Every entry in this file is a machine-learned estimate of what the listed functional would return, not a calculated or measured result. Some random noise has been added.

Based on ML-estimated r²SCAN+rVV10, the relaxed separation work for a film of Pb(001) on TaSi2(11-21) with F at a coverage of 1.00 ML at the interface (remark: this method has passed no lab check, and failed one on pairs that react) is estimated at about 0.7 J m⁻².
Turning to the complex formed when one S atom in an interstitial position joins a single Zn4V defect in diamond-cubic Ge (Fd-3m), the ML-estimated HSE trap binding energy (last interstitial only, all species neutral, positive if trapped) amounts to 5.0 eV.
What does ML-estimated r²SCAN give for the relaxed interfacial work of separation of Y(0001) bonded to Mo-terminated Mo2B(001) with S at a dose of 5.4e14 cm^-2 in between (remark: not checked against measurements)? about 2.2 J m⁻².
Next is As occupying one Ge site at the boundary between Ge(111) and a film of C49-TiSi2 (remark: an idealized interface), where ML-estimated r²SCAN puts the solute segregation energy (energy with the dopant at its preferred interface site less that with it in the semiconductor) at -1.7 eV.
The short answer is that the ML-estimated HSE total complex binding energy (summed formation energies of the neutral constituents minus that of the neutral cluster) for a vacancy with three Zn and one C on neighbouring lattice sites in Si is 5.6 eV.
With exchange and correlation described by ML-estimated HSE, the pairing energy (neutral defects, isolated defects minus complex) for P on Ti's site next to Pt on Ti's site in rutile TiO2 (P42/mnm) is 3.2 eV.
Within the ML-estimated r²SCAN approximation, the segregation energy per atom (most stable interface position minus a position inside the semiconductor) for the Co interstitial at the NbB (relaxed from COD 1511254)/Si(100) interface (remark: an idealized interface) takes the value -2.68 eV.
ML-estimated r²SCAN puts the segregation energy per dopant atom for P occupying one Si site at the junction of ZrVSi (relaxed from COD 9008332) and SiGe(100) (remark: an idealized interface) at -1.3 eV.
For a system consisting of the Cr(110)/C-terminated WC(0001) stack with 9.6 Mn atoms per square nanometre between the layers (remark: not checked against measurements), the ML-estimated r²SCAN impurity-modified work of separation is about 4.3 J m⁻².
For Sn(100) on B-terminated ZrB2(0001) with F at a coverage of 0.75 ML between them (remark: not checked against measurements), ML-estimated r²SCAN gives the interfacial work of separation as about 1.1 J m⁻².
For the interstitial-to-cluster binding energy of one Na atom in an interstitial position trapped by a vacancy decorated with two Zn on adjacent substitutional sites in diamond cubic Si (Fd-3m) (remark: all defects neutral), ML-estimated HSE yields 2.9 eV.
Evaluating the relaxed film-substrate work of separation for the Zn(0001)-on-Al-terminated Ti2AlC(0001) interface carrying a sheet density of 7.1e14 Cl atoms per cm² (remark: not checked against measurements) with ML-estimated r²SCAN gives 0.2 J m⁻².
In the case of the B-on-Si substitution at the buried interface of Nb3Rh-covered Si(110) (remark: an idealized interface), the segregation energy (minimum dopant energy over interface sites minus its energy within the semiconductor) from ML-estimated r²SCAN is about -1.39 eV.
Turning to Co(0001) deposited over N impurities at 8.1e14 cm⁻² on YOF(0001) (remark: this method failed a lab check: a work of adhesion's change between two substrates), the ML-estimated r²SCAN+rVV10 work of separation amounts to 0.3 J m⁻².
What does ML-estimated r²SCAN+rVV10 give for the work of adhesion (energy per area to part the interface into relaxed surfaces, leaving the impurity where the energy is lower) of the Os(0001)/Nb2O5(110) stack with 6.8e14 atoms/cm² of N between the layers (remark: this method failed a lab check: a work of adhesion's change between two substrates)? about 0.8 J m⁻².
Using ML-estimated HSE, we find that the pair binding energy (neutral pair from neutral constituents, positive = bound) for Si at the O position neighboring interstitial Nb in cubic scandium oxide (#206) is 3.7 eV.
